Machine-learning estimates, not calculations

GaSb-I, Al substituting for Ga paired with Ga replacing a Sb atom by ML-estimated HSE06 => stabilization energy of the pair in Al_Ga(0) + Ga_Sb(0) → Al_Ga–Ga_Sb(0) 0.23 eV
β-Ga2O3, Ag on Ga's site next to Cd on Ga's site by ML-predicted HSE06 => binding energy of the complex formed via Ag_Ga(+1) + Cd_Ga(0) → Ag_Ga–Cd_Ga(+1) 0.41 eV
HfO2 in Pca21, Be on Hf's site next to interstitial K by estimated HSE06 => binding energy of the complex formed via Be_Hf(+1) + K_i(+1) → Be_Hf–K_i(+2) 1.06 eV
MgO in Fm-3m, nearest-neighbour pair of the Nb-on-Mg substitution and one N atom in place of a host O atom by ML-estimated HSE06 => binding energy with pair and constituents neutral 4.09 eV
rhombohedral LaAlO3 in R-3c, substitutional Ca on the La site directly beside substitutional P on the La site by ML-estimated HSE06 => complex binding energy, Ca_La(-1) + P_La(0) → Ca_La–P_La(-1) 0.17 eV
hafnon, HfSiO4, tin replacing a hafnium atom beside phosphorus in place of one silicon atom by surrogate HSE06 => charge-conserving binding energy for P_Si(-1) + Sn_Hf(-2) → P_Si–Sn_Hf(-3) 0.25 eV
sinoite (Si2N2O), Zr occupying one Si site and the Zn-on-Si substitution on neighbouring sites by ML-HSE06 => binding energy (attraction positive) for Zn_Si(-1) + Zr_Si(0) → Zn_Si–Zr_Si(-1) 0.33 eV
diamond, interstitial Cl directly beside one Be atom in place of a host C atom by ML-predicted HSE06 => pair binding energy at total charge +1 4.41 eV
hexagonal BN, S_N substitutional defect as a nearest neighbour of one Co atom in an interstitial position by ML-estimated HSE06 => binding energy (positive if they attract) (between neutral defects) 1.68 eV
2H-WSe2 in P63/mmc, C on the W sublattice adjacent to a single Se vacancy by surrogate HSE06 => binding energy when E_F lies at mid-gap 0.92 eV
monoclinic ZrO2, nitrogen substituting for oxygen paired with the zirconium vacancy by estimated HSE06 => defect-pair binding energy for N_O(-1) + v_Zr(-1) → N_O–v_Zr(-2) 2.28 eV
HfZrO4 in Pc, single Ag atom replacing Zr in the first coordination shell of a single Cd atom replacing Zr, an ordered alloy by ML-predicted HSE06 => binding energy (positive if they attract) (Fermi level at the conduction band's bottom) -0.69 eV
α-Al2O3 in R-3c, single Co interstitial as a nearest neighbour of one Sr atom in place of a host Al atom by estimated HSE06 => energy gain upon Sr_Al(0) + Co_i(+3) → Sr_Al–Co_i(+3) 0.73 eV
argutite (GeO2), complex of the Si-on-Ge substitution and substitutional Mo on the Ge site at nearest-neighbour separation by ML-estimated HSE06 => pair binding energy for a Fermi level at the conduction band's bottom 0.1 eV
beta-Si3N4, substitutional Zr on the Si sublattice next to a H atom at an interstitial site by estimated HSE06 => energy gain upon Zr_Si(0) + H_i(+1) → Zr_Si–H_i(+1) 0.31 eV
zinc-blende InP in F-43m, Al atom occupying an In site paired with a Be_In substitution by ML-estimated HSE06 => energy gain upon Al_In(0) + Be_In(-1) → Al_In–Be_In(-1) -0.06 eV
bixbyite Y2O3, Cl atom occupying an O site next to a S atom occupying an O site by ML-predicted HSE06 => binding energy when E_F lies at the conduction band's bottom 0.27 eV
InGaZnO4 in P2/m, As_In-Li_i pair, an ordered alloy by ML-predicted HSE06 => fixed-charge binding energy (q = +1) 0.31 eV
diamond cubic Si in Fd-3m, nearest-neighbor pair of S replacing a Si atom and substitutional Mg on the Si sublattice by surrogate HSE06 => binding energy (Fermi level at the valence band's top) 1.77 eV
zircon (ZrSiO4), one Mo atom in place of a host Zr atom next to one F atom in an interstitial position by ML-estimated HSE06 => binding energy of the +1 complex 1.06 eV
hexagonal La2O3, Re on La's site next to interstitial C by surrogate HSE06 => defect-pair binding energy for Re_La(-2) + C_i(-2) → Re_La–C_i(-4) 1.39 eV
zinc-blende GaAs, magnesium replacing a gallium atom paired with an extra, interstitial fluorine atom by ML-HSE06 => complex binding energy, Mg_Ga(-1) + F_i(-1) → Mg_Ga–F_i(-2) 0.01 eV
cubic BAs in F-43m, Fe replacing a B atom paired with a Na_i interstitial by ML-estimated HSE06 => binding energy of the 0 complex 0.9 eV
wurtzite ZnO, complex of S replacing an O atom and Sr replacing a Zn atom by ML-HSE06 => pair binding energy at total charge 0 -0.29 eV